At the ML-r²SCAN level, PtCoLa (space group Imma) shows a position of the lowest plasmon resonance of 12.2 eV. According to ML-r²SCAN, Cu2V (space group Fmmm) has a position of the lowest plasmon resonance of 12.7 eV. According to ML-r²SCAN, SrCu8SiAu2N2 (space group P4mm) has a position of the lowest plasmon resonance of 12.1 eV. At the ML-r²SCAN level, Rh4Ti3P3 (space group Pnma) shows a position of the lowest plasmon resonance of 21.5 eV. According to ML-r²SCAN, Ru2Cu2In5ScCa3 (space group P4/mmm) has a position of the lowest plasmon resonance of 12.4 eV. According to ML-r²SCAN, ZnSi2Ge12Ir3Au2 (space group Pmmm) has a position of the lowest plasmon resonance of 17.9 eV. At the ML-r²SCAN level, Ti3Ru3Ta2 (space group Pmmm) shows a position of the lowest plasmon resonance of 12.4 eV. At the ML-r2SCAN+rVV10 level, TcIn32Hg7Se24 (space group P1) shows a position of the lowest plasmon resonance of 13.3 eV. At the ML-r²SCAN level, GaPt5Ta (space group P21/m) shows a position of the lowest plasmon resonance of 18.4 eV. According to ML-r²SCAN, CoRu5V4 (space group P4/mmm) has a position of the lowest plasmon resonance of 10.6 eV. According to ML-r²SCAN, SnBiCu2O (space group P4/mmm) has a position of the lowest plasmon resonance of 13.1 eV. At the ML-r²SCAN level, Ir2In10Nd (space group R32) shows a position of the lowest plasmon resonance of 12.3 eV.